compound; space group; system; theory; energy to exchange two nearby atoms [eV]
mercury zinc tin sulfide HgZnSnS4; I-4; (S_Zn + Zn_S) defect complex, charge: 0; ML-r2SCAN+rVV10; 3.7
zirconium tin germanide Zr2SnGe3; Pmma; (Ge_Zr + Zr_Ge) defect complex, charge: 0; ML-DFT (r2SCAN); 2.7